In place of calculations or measurements, all entries below give a machine-learned model's estimate of what the named method would yield. Some random noise has been added.

Turning to Ti at an interstitial site in the first coordination shell of substitutional vanadium in Si (Fd-3m), the ML-estimated HSE06 association energy (energy released on pairing, with all species neutral) amounts to about 1.5 eV.
With the ML-estimated r2SCAN functional, the interface segregation energy (referenced to the dopant inside the semiconductor, negative if the best interface site attracts it) for the Ni_i defect at the junction of Hf3Ge2 (U3Si2 type) and Si(001) (remark: an idealized interface) works out to about -1.08 eV.
With the ML-estimated r2SCAN functional, the segregation energy (minimum dopant energy over interface sites minus its energy within the semiconductor) for a single B atom replacing Si where Y2C meets Si(001) (remark: an idealized interface) works out to about -1.19 eV.
ML-estimated HSE06 puts the neutral complex binding energy for Te at a site normally held by O paired with Nb on the Hf sublattice at nearest-neighbour distance in hafnon, HfSiO4 at 0.2 eV.
With ML-estimated HSE06, the full dissociation energy (cost of separating the cluster into a vacancy and individual dopants, all neutral) for the SnTe2V complex in Ge (Fd-3m) is about 5.04 eV.
The value we adopt for the ML-estimated r2SCAN work of separation (relaxed separated slabs minus the joined interface, per unit area, with the impurity on its preferred side) of the TiAl(101)/IrO2(100) (rutile structure) boundary decorated with 9.9 atoms of F per square nanometre (remark: not checked against measurements) is about 3.2 J/m².
Result for Al on Si(111) with substitutional Mg at the interface (remark: an idealized interface), ML-estimated r2SCAN level, energy of segregation (dopant at the optimal interface site minus dopant in the semiconductor): about -1.70 eV.
The predicted defect-defect binding energy for the nearest-neighbour configuration of Sb at a site normally held by O and a single Li interstitial in rutile TiO2 (remark: all defects neutral), using ML-estimated HSE06, is 1.1 eV.
Applied to a single Fe atom replacing Ge and B occupying one Ge site in adjacent positions in the SiGe, ordered as zinc blende (the real alloy is random) lattice, ML-estimated HSE06 gives the pair binding energy (energy of the isolated neutral defects minus that of the neutral pair) as 0.27 eV.
For RhSi(001) (FeSi structure) covered first with 6.4 F atoms per square nanometre and then with Au(111) (remark: this method has passed no lab check, and failed one on pairs that react), the relaxed film-substrate work of separation at the ML-estimated r2SCAN+rVV10 level of theory is 0.5 J/m2.
With ML-estimated r2SCAN, the segregation energy per dopant atom for substitutional Bi at the buried interface of Sb-covered Si(110) (remark: an idealized interface) is -0.78 eV.
The ML-estimated HSE06 value of the incremental binding energy (separate cluster and interstitial minus the combined complex, all neutral) for a complex of one vacancy and two In on adjoining lattice sites in Ge (Fd-3m) with the H_i defect attached is about 1.7 eV.
When Be on the Si sublattice at the interface that Si(111) forms with Mo3Si (remark: an idealized interface) is treated with ML-estimated r2SCAN, the segregation energy (minimum dopant energy over interface sites minus its energy within the semiconductor) is -2.1 eV.
With exchange and correlation described by ML-estimated r2SCAN, the segregation energy per dopant atom for the YGe/Si(110) interface with a single Mn interstitial (remark: an idealized interface) is about -2.6 eV.
For reference, the ML-estimated HSE06 binding energy (neutral pair relative to its separate neutral parts, positive if bound) for a defect pair in zinc-blende InP with the Ta-on-In substitution next to Co occupying one In site is about 0.6 eV.
